tetragonal VMo₂PO₁₁ (I4mm)
functional: ML-r2SCAN
remark: without LO-TO splitting
highest-frequency Γ mode without LO–TO splitting: 1129 cm^-1

GdPSe2S2 (P-1)
functional: ML-r2SCAN+rVV10
remark: without LO-TO splitting
highest-frequency Γ mode without LO–TO splitting: 569 cm^-1